About these data: all values are estimated by a machine-learned model of the named method and are neither calculated nor measured. Some random noise has been added.

ML-HSE06 neutral binding energy (referenced to the two isolated neutral defects, positive if pairing is favoured) for the Na_Ga substitutional defect and one O atom in an interstitial position side by side in GaN: about 1.5 eV.
Method: ML-HSE06; property: binding energy (cost of moving the two defects far apart, all species neutral); structure: the Ta interstitial as a nearest neighbour of H at an interstitial site in rutile TiO2; value: -0.2 eV.
For a pair of adjacent defects in germanium comprising a single Co atom replacing Ge and W occupying one Ge site, we find the ML-HSE06 neutral-pair binding energy to be 1.0 eV.
The table lists the ML-r2SCAN solute segregation energy (energy with the dopant at its preferred interface site less that with it in the semiconductor) for As on a host lattice site at the buried interface of Be-covered SiGe(001) (remark: an idealized interface) as -1.28 eV.
According to ML-r2SCAN, the work of separation after relaxation for Ni(001)/polar orthorhombic hafnia-type ZrO2(100) with 1.2e15 H atoms per square centimetre between film and substrate (remark: not checked against measurements) equals 0.70 J/m2.
For substitutional Se on the Si site and the Sn-on-Si substitution side by side in silicon (remark: all defects neutral), the defect-pair binding energy expected from ML-HSE06 is 0.6 eV.
The short answer is that the ML-HSE06 neutral complex binding energy for one H atom in an interstitial position immediately neighbouring one Mn atom in an interstitial position in Si (Fd-3m) is about 1.68 eV.
Q: What is the ML-r2SCAN best-site segregation energy (interface minus semiconductor interior) for an interstitial Ta atom placed at the Au (fcc)-on-Si(110) interface (remark: an idealized interface)? A: -2.39 eV.
When C substituting for Ge at the Ge(111) face beneath a layer of Ir2Si (remark: an idealized interface) is treated with ML-r2SCAN, the dopant segregation energy (best interface site relative to the semiconductor interior, negative if the interface is preferred) is about -0.02 eV.
